Estimates, from a fitted model

For each compound: ML-estimated Debye temperature θ_D [K]; ML-estimated formation enthalpy [eV/atom]; ML-estimated average atomic volume [Å³/atom]; ML-estimated thermal conductivity k [W/m·K]; ML-estimated bulk modulus B [GPa]
BaGa0.9Al0.1Ge: 260 -0.60 28 7.6 46.6
K0.08Cs0.92Fe2Se3: 166 -0.75 28 1.67 18.4
Ho4CdAg: 189 -0.29 27 9.0 57
KNdSe4: 212 -1.34 28 1.17 35.8
Ga0.6Al0.4Te: 178 -0.53 30 4.25 27.4
ZrPt2Al: 198 -1.10 16.6 13.5 187
Mn2.15Rh5Si1.98Ge0.02: 341 -0.69 13.5 12.1 201
SmRe2SiC: 333 -0.49 15.7 13.9 191